{"compound": "β-tricadmium tellurate", "system": "at 300 K", "method": "ML-r2SCAN meta-GGA", "anharmonic phonon line width in % of frequency (heat-capacity-weighted average)": 2.69}
{"compound": "InxGa1−xAs (x = 0.5)/AlAs1−xSbx (x = 0.875) (substrate: InP(001))", "method": "ML-HSE06 + SOC", "estimated bandgap of AlAs0.125Sb0.875 [eV]": 1.17}
{"compound": "Ca3GaIn3", "space_group": "C2/m, monoclinic", "method": "ML-r2SCAN meta-GGA", "B [GPa]": 40}
{"compound": "NbPtRhV", "space_group": "Pmmm, orthorhombic", "method": "ML-r2SCAN meta-GGA", "ε1 at 633 nm": -0.6}
{"compound": "GaInMgS3Se", "space_group": "P1, triclinic", "method": "ML-r2SCAN meta-GGA", "summed IR intensity ΣI_IR [km/mol]": 2221}
{"compound": "CaCuMnSr", "space_group": "Amm2, orthorhombic", "method": "ML-r2SCAN+rVV10", "second-order elastic constant C11 [GPa]": 51}
{"compound": "Br6MnPbTl2", "space_group": "R-3, rhombohedral", "method": "ML-r2SCAN+U+rVV10 shifted to the HSE06 gap", "refractive index perpendicular to the c axis at 589 nm": 2.25}
{"compound": "Ce6Mg23S", "space_group": "Fm-3m, cubic", "method": "ML-r2SCAN meta-GGA", "total solar absorptance of an opaque surface [%]": 33.6}
{"compound": "AlFe8Ti3", "space_group": "R3m, rhombohedral", "method": "ML-r2SCAN meta-GGA", "absorptive part ε2 of the complex permittivity for 633 nm light": 27.4}
{"compound": "SrGaCu11Si2", "space_group": "C2/m", "method": "ML-r2SCAN meta-GGA", "lowest plasmon energy ħω_pl [eV]": 13.8}
{"compound": "Na3GaV2O8", "space_group": "P-3m1", "method": "ML-r2SCAN meta-GGA", "mean atomic volume [Å³/atom]": 12.2}
{"compound": "CGaMn2Th", "space_group": "Cmcm, orthorhombic", "method": "ML-r2SCAN meta-GGA", "average elastic wave velocity vm [km/s]": 3.17}
{"compound": "PbSe2", "space_group": "Pnnm", "method": "ML-r2SCAN shifted to the HSE06 gap + SOC", "RI (long-wavelength limit)": 3.65}
{"compound": "CaTi2O(PO4)2", "space_group": "Pnma", "method": "ML-r2SCAN+U", "estimated minimum direct energy gap [eV]": 1.25}
{"compound": "CaCuO8P2Sr", "space_group": "C2, monoclinic", "system": "at 300 K", "method": "ML-r2SCAN meta-GGA", "median relaxation time of heat-carrying phonons [ps]": 4.7}
{"compound": "Bi2Ni2S5", "space_group": "P42/m", "method": "ML-r2SCAN+rVV10", "ρ_calc [g/cm3]": 6.29}
{"compound": "O4PuYb", "space_group": "R-3m, rhombohedral", "method": "ML-r2SCAN meta-GGA", "electron density-of-states effective mass [m0]": 10.2}
{"compound": "I4La9O33Pb2V3", "space_group": "C2221, orthorhombic", "method": "ML-r2SCAN meta-GGA", "hole eff. mass (c direction) [m0]": 6.7}
{"compound": "Ge2MoTi8", "space_group": "C2/m, monoclinic", "method": "ML-r2SCAN meta-GGA", "cohesive energy Ec [eV/atom]": 4.94}
{"compound": "Pd(AsF6)2", "space_group": "P-1", "method": "ML-r2SCAN+rVV10", "maximum ωLO(Γ) [1/cm]": 774}
{"compound": "AlCo3", "space_group": "Fm-3m, cubic", "method": "ML-r2SCAN meta-GGA", "N(EF) [per eV per atom]": 0.72}
{"compound": "La2SeO6", "space_group": "P212121", "method": "ML-HSE06 hybrid DFT", "estimated Eg^dir (with SOC) [eV]": 5.03}
{"compound": "Cl5Fr2Na", "space_group": "I4mm, tetragonal", "method": "ML-r2SCAN+rVV10", "energy separation between the two lowest conduction bands [eV]": 2.66}
{"compound": "Co(0001) deposited on Sn-ended Ti2SnC(0001)", "method": "ML-r2SCAN+rVV10", "remark": "this method failed a lab check", "work of adhesion (capped at twice the metal surface energy) [J/m²]": 3.00}